Crystal, Symmetry, Method, Result
Ca2AlTiFe5, Cc, ML-r²SCAN+U, Curie-Weiss temperature θCW 712 K
Ca8TaNb3Si4N16, R3m, ML-r2SCAN, fraction of daylight transmitted by a 10-nm-thick film 81 %
O₁₀H₂₀I₈Se₄, "P1̄, triclinic", ML-r²SCAN+rVV10, predicted lowest direct bandgap including spin-orbit interaction 2.0 eV
Ce₃Zr₃Hg₂O₈F₁₂, "P2₁, monoclinic", ML-r2SCAN, splitting between the lowest and second-lowest conduction bands 0.0 eV